A fitted model's guesses for real and hypothetical materials (not calculations).

Task: estimate the ML-r2SCAN result for BaIn2(011) surface (Imma).
Answer: r²SCAN ΔE_ads(C) 3.8 eV

Q: What does ML-r2SCAN give for U2Be(101) surface (Cmcm)?
A: The r²SCAN ΔE_ads(O) is -2.8 eV.

Task: estimate the ML-RPBE result for Ni5Se3(001) surface (R-3m).
Answer: O adsorption energy (RPBE) 2.0 eV

Q: What does ML-r2SCAN give for Co7Pd3(001) surface (Amm2)?
A: The H2O adsorption energy using the regularized-restored SCAN (r²SCAN) functional is -0.3 eV.